Machine-learning estimates, not calculations

{"compound": "4H-SiC", "system": "Au_C–Ge_Si pair", "method": "ML-HSE06", "binding energy for Au_C⁺ + Ge_Si⁰ ⇌ (Au_C-Ge_Si)⁺ (positive = bound) [eV]": 0.16}